Surrogate-model predictions

Formula; Symmetry; Case; Method; Result
wurtzite GaN; P63mc; Cl on N's site next to interstitial Li; ML-HSE; pair binding energy ((Cl_N-Li_i) (q = +3) from Cl_N (q = +2) + Li_i (q = +1), energy cost of separating the pair) -0.85 eV
HfO2; Pca21; defect pair of a W-on-Hf substitution and the Fe interstitial; ML-estimated HSE; pair binding energy ((W_Hf-Fe_i) (q = +2) from W_Hf (q = +1) + Fe_i (q = +1), energy cost of separating the pair) 0.3 eV
HfZrO4; Pc; Zn on Hf's site next to a vacancy of O, an ordered alloy; surrogate HSE; pair binding energy (Fermi level at the host's own trapped hole's level, energy cost of separating the pair) 1.09 eV
alpha-quartz SiO2; -; defect pair of a Cu-on-Si substitution and the Li interstitial; surrogate HSE; pair binding energy (neutral pair from neutral constituents, energy cost of separating the pair) 7.62 eV
MgO; Fm-3m; defect pair of a Ga-on-Mg substitution and a S-on-O substitution; ML-HSE; pair binding energy (neutral pair from neutral constituents, energy cost of separating the pair) 0.62 eV
4H-SiC; -; defect pair of the F interstitial and the Ni interstitial; ML-HSE; pair binding energy (neutral pair from neutral constituents, energy cost of separating the pair) 2.12 eV
bixbyite In2O3; -; defect pair of a Cl-on-O substitution and the Cr interstitial; ML-predicted HSE; pair binding energy ((Cl_O-Cr_i) (q = +4) from Cl_O (q = +1) + Cr_i (q = +3), energy cost of separating the pair) -1.24 eV
diamond cubic Si; Fd-3m; defect pair of Cu at a substitutional site and the N interstitial; estimated HSE; pair binding energy (neutral pair from neutral constituents, energy cost of separating the pair) 1.66 eV
2H-AlN; -; defect pair of a Cl-on-N substitution and a Sn-on-Al substitution; ML-predicted HSE; pair binding energy ((Cl_N-Sn_Al) (q = +3) from Cl_N (q = +2) + Sn_Al (q = +1), energy cost of separating the pair) -1.44 eV
cubic Y2O3; -; defect pair of a Cl-on-O substitution and an Y vacancy defect; ML-predicted HSE; pair binding energy ((Cl_O-Vac_Y) (q = +2) from Cl_O (q = +1) + Vac_Y (q = +1), energy cost of separating the pair) 2.28 eV
cubic CdTe; -; defect pair of a P-on-Cd substitution and a Zr-on-Cd substitution; ML-estimated HSE; pair binding energy (neutral pair from neutral constituents, energy cost of separating the pair) 0.96 eV
θ-Al2O3; -; defect pair of a Br-on-O substitution and an Y-on-Al substitution; ML-predicted HSE; pair binding energy ((Br_O-Y_Al) (q = +3) from Br_O (q = +2) + Y_Al (q = +1), energy cost of separating the pair) 0.47 eV